Output of a DFT surrogate (not simulated directly).

- Im-3m Na(110) on Fm-3m SrO(100): ML-r²SCAN+rVV10 with HSE06 band edges (remark: this method failed a lab check) Ec − EF at the interface 1.21 eV
- rhombohedral NaNdSe2 (sodium neodymium selenide) [R-3m]: ML-r²SCAN and r²SCAN+rVV10 optical dielectric constant 5.64
- tetragonal Ba5Bi2O2 (barium bismuth oxide) [P4/mmm], (102) facet, from the bulk band edges: ML-r²SCAN+rVV10 ionization energy 2.11 eV
- ZrCl2(0001) covered by Pt2Ge3(100): ML-r²SCAN+rVV10 (remark: this method failed a lab check) separation work 0.38 J m⁻²
- hexagonal intermetallic Lu5Au3 (11-22) [P63/mcm]: ML-r2SCAN meta-GGA workfunction 3.36 eV
- LiI(110) covered by PbZrO3(100): ML-r²SCAN+rVV10 (remark: this method failed a lab check) separation work 0.55 J m⁻²
- HfPdGe [F-43m]: ML-r2SCAN meta-GGA electron effective mass m* 0.63 m_e
- Ta2Os2Zn3 [I4/mmm]: ML-r2SCAN meta-GGA formation energy -0.20 eV/atom
- monoclinic CaY4N4 (calcium yttrium nitride) [P2/m], (110) facet: ML-r2SCAN meta-GGA specific surface energy 1.05 J m⁻²
- Ba2PdMoTe4 [Cmmm]: ML-r2SCAN meta-GGA plasma frequency 1.33 eV
- P4132 Ta3Al2C(100) on P63mc AlN(11-20): ML-r²SCAN+rVV10 with HSE06 band edges (remark: this method failed a lab check) Ec − EF at the interface 2.53 eV
- amorphous Se72W28 oxide: ML-r²SCAN+rVV10 (remark: a learned potential made the glass) Young's modulus E 37.7 GPa
- KY2AgTe4 [P2/c]: ML-HSE06 hybrid DFT predicted energy band gap 1.55 eV
- PbF2(110)/OsSb2(010): ML-r²SCAN+rVV10 with HSE06 band edges valence band offset Ev(PbF2) − Ev(OsSb2) -2.51 eV
- CdTiSiO5 [C2/c], Nb on Ti's site: ML-DD-RSH-CAM (remark: further charges may be stable) donor level (+/0) above Ev 4.42 eV
- monoclinic Ca3ScAlSiS8 (010) [Pc]: ML-RPBE CO adsorption energy using the revised PBE functional of Hammer, Hansen and Nørskov -0.39 eV
- hexagonal SZO (0001) [P63/mmc]: ML-r2SCAN meta-GGA specific surface energy 1.01 J m⁻²
- orthorhombic intermetallic TiV5Mo6 [Immm]: ML-r2SCAN meta-GGA formation energy -0.10 eV/atom
- trigonal BaMgZnN2 (barium magnesium zinc nitride) [P3m1]: ML-HSE06 hybrid DFT predicted energy band gap 1.75 eV
- cubic intermetallic Fe15Sr [Pm-3m]: ML-DFT (PBEsol) intrinsic resistivity at 300 K 20.1 uOhm cm
- glassy Zr56B26Ta12W6: ML-r2SCAN meta-GGA (remark: a learned potential made the glass) formation energy -0.11 eV/atom
- 96SiO2-4SrO glass (mol%): ML-r2SCAN meta-GGA (remark: a learned potential made the glass) formation energy -2.94 eV/atom
- Y2SeBr2 [R-3m]: ML-r²SCAN+rVV10 formation energy -2.03 eV/atom
- cubic MgMnCr4Se8 (magnesium manganese chromium selenide) [F-43m], Cr(Mg) center: ML-HSE06 hybrid DFT (remark: further charges may be stable) acceptor level (0/-) above Ev 1.35 eV